{"compound": "body-centered cubic Nb(110) on top of tetragonal WSi₂(101)", "method": "ML-r²SCAN+rVV10", "contact potential [eV]": -0.45}
{"compound": "Fm-3m HfN(100) on Fd-3m SrPd2(100)", "method": "ML-r²SCAN+rVV10", "contact potential [eV]": -1.72}
{"compound": "MgCu2-type NdPt₂(100) on top of orthorhombic Ru₂Si(001), lattice match 2", "method": "ML-r²SCAN+rVV10", "contact potential [eV]": -0.67}
{"compound": "body-centered cubic Nb(110) on top of tetragonal Mo₂N(001)", "method": "ML-r²SCAN+rVV10", "contact potential [eV]": 1.00}
{"compound": "cubic PrB₆(111) on top of face-centered cubic Au(111)", "method": "ML-r²SCAN+rVV10", "contact potential [eV]": -1.22}
{"compound": "orthorhombic Cu₃Sn(100) on top of hexagonal WC(10-10)", "method": "ML-r²SCAN+rVV10", "contact potential [eV]": -0.79}
{"compound": "rhombohedral PdCoO₂(0001) on top of A15 Nb₃Te(110), lattice match 4", "method": "ML-r²SCAN+rVV10", "contact potential [eV]": 1.21}
{"compound": "rhombohedral Bi(01-12) on top of cubic LaSe(100)", "method": "ML-r²SCAN+rVV10", "contact potential [eV]": 1.85}
{"compound": "β-Co(111) on top of hexagonal NbN(10-10)", "method": "ML-r²SCAN+rVV10", "contact potential [eV]": -0.41}
{"compound": "ζ-Fe2N-type W₂C(010) on top of hexagonal NbSi₂(10-10)", "method": "ML-r²SCAN+rVV10", "contact potential [eV]": 0.85}
{"compound": "B2 PrCd(100) on top of orthorhombic CuTe(001)", "method": "ML-r²SCAN+rVV10", "contact potential [eV]": -1.89}
{"compound": "P213 CoSi(111) on P-6m2 WN(10-10)", "method": "ML-r²SCAN+rVV10", "contact potential [eV]": -0.09}
{"compound": "cubic TaN(100) on top of tetragonal SrGa₄(101)", "method": "ML-r²SCAN+rVV10", "contact potential [eV]": -0.75}
{"compound": "full-Heusler Co₂FeAl(111) on top of TiSi₂(111) [Fddd]", "method": "ML-r²SCAN+rVV10", "contact potential [eV]": -0.52}
{"compound": "full-Heusler Co₂FeAl(111) on top of cubic Nb₃Ge(110)", "method": "ML-r²SCAN+rVV10", "contact potential [eV]": 0.29}
{"compound": "R-3 Mo3Te4(10-11) on P4/mmm NbIr(101)", "method": "ML-r²SCAN+rVV10", "contact potential [eV]": 0.64}
{"compound": "tetragonal YSi₂(001) on top of orthorhombic YSi(111)", "method": "ML-r²SCAN+rVV10", "contact potential [eV]": 0.88}
{"compound": "bcc Cr(100) on top of orthorhombic Pt₃Ge₂(100)", "method": "ML-r²SCAN+rVV10", "contact potential [eV]": -1.27}
{"compound": "tetragonal Sn(101) on top of orthorhombic Ti₉Se₂(010)", "method": "ML-r²SCAN+rVV10", "contact potential [eV]": 0.24}
{"compound": "L12 Ni₃Si(110) on top of tetragonal YB₄(001)", "method": "ML-r²SCAN+rVV10", "contact potential [eV]": 0.11}
{"compound": "C11b TaNi₂(001) on top of cubic LaPb₃(100)", "method": "ML-r²SCAN+rVV10", "contact potential [eV]": 1.56}
{"compound": "P6/mmm NbB2(11-20) on I4/mcm Cr5B3(112)", "method": "ML-r²SCAN+rVV10", "contact potential [eV]": -0.36}
{"compound": "cubic TiW(111) [bcc (111)] on top of fcc Cu(111), lattice match 2", "method": "ML-r²SCAN+rVV10", "contact potential [eV]": -1.29}
{"compound": "cubic ScAs(100) on top of B2 NdHg(110)", "method": "ML-r²SCAN+rVV10", "contact potential [eV]": 0.88}